Surrogate-model predictions

With surrogate r2SCAN+rVV10, we obtain for Ga(010) on BaO-ended BaSnO3(001) (cubic perovskite structure) (remark: this method failed a lab check: a work of adhesion's change between two substrates) a work of separation of 0.9 J/m². Calculations on a Pbam Y4C5(100)/P6_3/mmc CrSb(10-10) stack with surrogate r2SCAN+rVV10 yield a work of separation of 1.2 J/m². Calculations on an I4/mmm In(110)/Cmc2_1 Mg2PN3(100) stack with surrogate r2SCAN+rVV10 (remark: this method failed a lab check: work of separation) yield a work of separation of 0.7 J/m². With surrogate r2SCAN+rVV10, we obtain for a P6/mmm VB2(10-11)/P6/mmm BaAg5(0001) stack a work of separation of 2.1 J/m². Calculations on an I4/m Ti4O5(101)/Pnma NiGe(101) stack with surrogate r2SCAN+rVV10 yield a work of separation of 3.4 J/m². With surrogate r2SCAN+rVV10, we obtain for P63/mmc Ti(10-11) on Pnma Pd3B(001) a work of separation of 4.3 J/m². Calculations on a Pna2_1 MgGeN2(010)/Pbcn MgNb2O6(100) stack with surrogate r2SCAN+rVV10 yield a work of separation of 1.5 J/m². With surrogate r2SCAN+rVV10, we obtain for a Pa-3 MgTe2(110)/Fm-3m TbN(100) stack a work of separation of 0.7 J/m². Calculations on a film of Pt(001) on Na2O(111) with surrogate r2SCAN+rVV10 (remark: this method failed a lab check: a work of adhesion's change between two substrates) yield a work of separation of 0.8 J/m². Calculations on a P4/mmm FePt(100)/P-3m1 Ge2Sb2Te5(0001) stack with surrogate r2SCAN+rVV10 (remark: this method failed a lab check: work of separation) yield a work of separation of 1.6 J/m². With surrogate r2SCAN+rVV10, we obtain for a Cmcm Hf3AlN(001)/Pm-3m Ti3AlN(100) stack a work of separation of 3.5 J/m². With surrogate r2SCAN+rVV10, we obtain for Pm-3m NdCd(100) on P-3m1 ThCu2P2(10-11) (remark: this method failed a lab check: work of separation) a work of separation of 2.1 J/m². With surrogate r2SCAN+rVV10, we obtain for a P6/mmm HfB2(0001)/Pn-3m Cu2O(111) stack (remark: this method failed a lab check: work of separation) a work of separation of 4.5 J/m². Calculations on a P6_3/mcm Zr5Ge3(0001)/Fm-3m Cu(100) stack with surrogate r2SCAN+rVV10 yield a work of separation of 3 J/m². Calculations on C2/m Ta2Te3(20-1) on Pnma Pt2Ge3(201) with surrogate r2SCAN+rVV10 yield a work of separation of 0.7 J/m². Calculations on P63/mmc BN(0001) on R-3m NaErS2(0001) with surrogate r2SCAN+rVV10 yield a work of separation of 0.2 J/m². Calculations on an I4_1md TaP(101)/P-4m2 InGaP2(001) [zincblende (100)] stack with surrogate r2SCAN+rVV10 (remark: this method failed a lab check: work of separation) yield a work of separation of 1.8 J/m². Calculations on a Fd-3m SrPd2(110)/Pnma Ir2Si(001) stack with surrogate r2SCAN+rVV10 yield a work of separation of 3.3 J/m². Calculations on an I4/mcm Co2B(110)/P2/c InNbO4(010) stack with surrogate r2SCAN+rVV10 (remark: this method failed a lab check: work of separation) yield a work of separation of 1.9 J/m². Calculations on an I-42d CaGeN2(110)/R-3m TlBiTe2(0001) stack with surrogate r2SCAN+rVV10 yield a work of separation of 0.4 J/m². Calculations on a F-43m ZnS(110)/Cmm2 V2MoO8(010) stack with surrogate r2SCAN+rVV10 yield a work of separation of 0.7 J/m². Calculations on Pb(001) on Zr-ended SrZrO3(101) (orthorhombic perovskite structure) with surrogate r2SCAN+rVV10 (remark: this method failed a lab check: a work of adhesion's change between two substrates) yield a work of separation of 0.6 J/m². Calculations on a Pnma NiSi(111)/Pm-3m RuAl(100) stack with surrogate r2SCAN+rVV10 yield a work of separation of 6.1 J/m². Calculations on a R-3m NaHF2(11-20)/P6_3mc InN(10-10) stack with surrogate r2SCAN+rVV10 yield a work of separation of 0.8 J/m².